Predictions of a model fitted to DFT for possibly hypothetical materials.

| Formula | Space group | System | Method | Remark | Result |
|---|---|---|---|---|---|
| Bi5Fe2O21Ru3Sb3 | P2/c | - | ML-r2SCAN+U | - | hole mass 3.8 m0 |
| Cs8Rb4H6I3F3 | P21/c | - | ML-r2SCAN+rVV10 | - | electron effective mass 0.72 m0 |
| CuS2F | C2221 | at 300 K | ML-r2SCAN+rVV10 | - | lattice thermal conductivity κ_l in the absence of isotopic disorder 1.58 W/(m K) |
| SrHfO3–LaInO3 heterointerface (substrate: KNbO3(001)) | - | - | an ML model of a dielectric-dependent hybrid with spin–orbit coupling | this method failed a lab check | conduction band step from SrHfO3 to LaInO3 -0.73 eV |
| P4/mbm RbAlF4(100)/R-3m RbSmO2(0001) stack | - | - | ML-r2SCAN+rVV10 with HSE06 band edges | 4f levels left out | valence band step from RbSmO2 to RbAlF4 -5.78 eV |
| Bi(0001) on MgWO4(010) (wolframite structure) | - | - | ML-r2SCAN+rVV10 with HSE06 band edges | - | n-type Schottky barrier height 1.09 eV |
| Si(001) with a ScSb overlayer, with interfacial Er | - | - | ML-r2SCAN | - | interfacial energy 0.67 J/m² |
| MgNi4Si2Tl | P321 | - | ML-r2SCAN | - | B_0 121 GPa |